In place of calculations or measurements, all entries below give a machine-learned model's estimate of what the named method would yield. Some random noise has been added.

At the ML-estimated HSE06 level, the pair binding energy for substitutional In and the Ag_i defect in adjacent positions in the germanium lattice (remark: all defects neutral) is 1.5 eV.
For a complex of a single Br atom replacing O and Co substituting for La at nearest-neighbour separation in LaAlO3 (R-3c), the ML-estimated HSE06 binding energy (cost of moving the two defects far apart, all species neutral) is about 3.1 eV.
ML-estimated r2SCAN+rVV10 predicts the separation energy per unit area (after relaxation, impurity kept on the side that minimizes the energy) for the Re(0001)/Pb-ended PbTiO3(100) (tetragonal perovskite structure) stack with O impurities at 8.4e14 cm⁻² between the layers (remark: this method failed a lab check: a work of adhesion's change between two substrates) to be 0.5 J/m2.
Modelling interstitial Nb at the Hf5Ge3/Si(001) interface (remark: an idealized interface) with ML-estimated r2SCAN, one finds that the segregation energy per dopant atom is -3.9 eV.
ML-estimated HSE06 puts the trap binding energy (last interstitial only, all species neutral, positive if trapped) for a vacancy whose nearest neighbours include two Mg in germanium after capturing the Na_i defect at 1.2 eV.
If ML-estimated r2SCAN is used for a layer of Pt(001) on a substrate of thortveitite-type Y2Si2O7(110) with 7.6 H atoms per square nanometre sandwiched between them (remark: not checked against measurements), the resulting relaxed adhesion energy (work per area to split the interface, minimized over which surface keeps the impurity) is 0.3 J/m2.
Here the association energy (energy released on pairing, with all species neutral) for interstitial Cl next to an interstitial Ag atom in CaF2 is given by ML-estimated HSE06 as 6.1 eV.
ML-estimated r2SCAN bulk-to-interface transfer energy (dopant energy at the best interface site minus that in the semiconductor) for amorphous ScTaO4 on Si(001) with a single W interstitial at the interface (remark: an idealized interface; a learned potential made the glass): 0.4 eV.
Evaluating the interface segregation energy (lowest-energy interface site minus semiconductor bulk site) for Be occupying one Si site at the plane of contact between La and SiGe(001) (remark: an idealized interface) with ML-estimated r2SCAN gives about -1.1 eV.
The ML-estimated HSE06 pair binding energy (neutral charge states, negative if unbound) for Y at a site normally held by Si directly beside the S interstitial in Si (Fd-3m) is about 2.4 eV.
According to ML-estimated r2SCAN, the segregation energy (final minus initial energy as the dopant leaves the semiconductor interior for the best interface site) for C on the Si sublattice at the junction of V3Ge (relaxed from COD 1538974) and SiGe(110) (remark: an idealized interface) equals -1.35 eV.
In the ML-estimated HSE06 description of the 1NN complex of a single Zr atom replacing Si with the Ta-on-Ge substitution in SiGe, the neutral-pair binding energy is 1.6 eV.
This section concerns an extra Sc atom between lattice sites at the Nb/SiGe(110) interface (remark: an idealized interface), whose interface segregation energy in ML-estimated r2SCAN is about -3.86 eV.
In ML-estimated r2SCAN+rVV10, the relaxed adhesion energy (work per area to split the interface, minimized over which surface keeps the impurity) associated with the Cr(110)/baddeleyite-type HfO2(111) interface with 2.1 atoms of C per square nanometre (remark: this method failed a lab check: a work of adhesion's change between two substrates) is about 1.83 J/m2.
Within the ML-estimated HSE06 approximation, the total binding energy (energy released on assembling the neutral cluster from isolated neutral defects) for a dopant-vacancy complex of composition Sb3AlV in Ge takes the value 5.25 eV.
Within the ML-estimated r2SCAN approximation, the separation energy per unit area (after relaxation, impurity kept on the side that minimizes the energy) for In(101)/rock salt-type TaN(110) with Zr at 1.18 monolayer coverage between film and substrate (remark: not checked against measurements) takes the value 2.7 J/m².
